Rough figures, taken from calculations and perturbed at random.

With the approximate r²SCAN+rVV10 with HSE06 band edges functional, the Ec(film) - Ec(substrate) for tetragonal AlGaAs2(112) [zincblende (110)] grown on rhombohedral BiFeO3(11-20) works out to 0.78 eV.
The Ec(film) - Ec(substrate) for orthorhombic CaZrO3(100) grown on antiperovskite Na3OCl(110), according to approximate r²SCAN+rVV10 with HSE06 band edges, is 0.8 eV.
We consider cubic Ge(110) grown on orthorhombic PbZrO3(001), for which the approximate r²SCAN+rVV10 with HSE06 band edges Ec(film) - Ec(substrate) is 0.40 eV.
Method: approximate r²SCAN+rVV10 with HSE06 band edges; property: Ec(film) - Ec(substrate); structure: monoclinic Bi2In4S9(001) grown on orthorhombic Sc2Se3(001); value: about 0.68 eV.
Result for cubic GaSb(100) grown on orthorhombic Ba2PdF6(100), approximate r²SCAN+rVV10 with HSE06 band edges level, Ec(film) - Ec(substrate): -0.08 eV.
Here the Ec(film) - Ec(substrate) for cubic Mg2Ge(110) grown on cubic ScPdSb(110) is given by approximate r²SCAN+rVV10 with HSE06 band edges as about -0.77 eV.
Approximate r²SCAN+rVV10 with HSE06 band edges puts the Ec(film) - Ec(substrate) for I-42d ZnSnSb2(110) on P-31m BaSb2O6(10-11) at -1.2 eV.
For the Ec(film) - Ec(substrate) of orthorhombic ScAlN2(100) [wurtzite (11-20)] grown on chalcopyrite ZnSnSb2(110), approximate r²SCAN+rVV10 with HSE06 band edges yields about 2.00 eV.
For F-43m InSb(110) on F-43m YNiBi(110), we find the approximate r²SCAN+rVV10 with HSE06 band edges Ec(film) - Ec(substrate) to be -0.4 eV.
In approximate r²SCAN+rVV10 with HSE06 band edges, the Ec(film) - Ec(substrate) associated with orthorhombic BaTiO3(100) grown on stannite Cu2CdGeTe4(001) is about -0.26 eV.
Result for tetragonal Ba4Sb2O(001) grown on aragonite-type LaBO3(101), approximate r²SCAN+rVV10 with HSE06 band edges level, Ec(film) - Ec(substrate): about -1.65 eV.
For the Ec(film) - Ec(substrate) of monoclinic Cu2SnS3(010) grown on cubic AlAs(100), approximate r²SCAN+rVV10 with HSE06 band edges yields -1.22 eV.
Going by approximate r²SCAN+rVV10 with HSE06 band edges, the Ec(film) - Ec(substrate) for P21/c LaVO4(010) on I-42d CdGeAs2(110) should be about 0.59 eV.
